Approximate values: calculated results with some random noise added.

Based on approximate HSE06, the pairing energy for neutral defects (> 0 is attractive) for the Si-C pair (SiIn–CAs) in CuAu-I ordered GaInAs2 (P-4m2, No. 115, ordered alloy) (remark: C_As–Si_In(0) can rearrange into a lower defect) is estimated at about 1.37 eV.
For the vacancy-Si pair (VIn–SiIn) in bixbyite In2O3, approximate HSE06 gives the pairing energy for neutral defects (> 0 is attractive) as 1.96 eV.
Within the approximate r2SCAN approximation, the segregation energy from bulk In0.5Al0.5As for a substitutional Mg impurity (Al or In site) at the In0.5Al0.5As/InP(001) interface (1.43×10¹⁴ cm⁻²) takes the value about 0.0 eV.
As for a film of cubic ZnS(100) on BaSe(100), the CBO (ZnS − BaSe) with approximate r²SCAN+rVV10 with HSE06 band edges comes out at about 0.5 eV.
For reference, the approximate r²SCAN+rVV10 with HSE06 band edges CBO (PbFI − MoTe2) for the PbFI/MoTe2 vdW heterojunction is about -0.4 eV.
Modelling the B-B pair (BAl–BAl) in AlN with approximate HSE06, one finds that the metastable transition level ε(-1/0) measured from the VBM is 5.6 eV.
In this work, the migration barrier in all three dimensions for diffusion of Ga-site Al via Ga vacancies in GaP (charge state -3) at the approximate r2SCAN level is about 1.74 eV.
The approximate r2SCAN prediction for the segregation energy from bulk Si0.5Ge0.5 of substitutional Bi on Ge or Si sites at the Si0.5Ge0.5/Si(001) interface (1.69×10¹⁴ cm⁻²) (remark: the alloy is an ordered stand-in) is about -0.1 eV.
Next is Pb in place of Ge or Si at the interface of Si0.75Ge0.25 on Si(001) (1.69×10¹⁴ per cm²) (remark: the alloy is an ordered stand-in), where approximate HSE06 puts the segregation energy from bulk Si0.75Ge0.25 at -0.06 eV.
Turning to ZrN/β-Ga2O3(100) (remark: this method failed its lab check), the approximate r²SCAN with HSE06 band edges barrier height ΦBp amounts to about 3.81 eV.
Based on approximate r2SCAN, the segregation energy from bulk Al0.5Ga0.5As for Ge in place of Al or Ga at the interface of Al0.5Ga0.5As on GaAs(001) (1.56×10¹⁴ per cm²) is estimated at 0.04 eV.
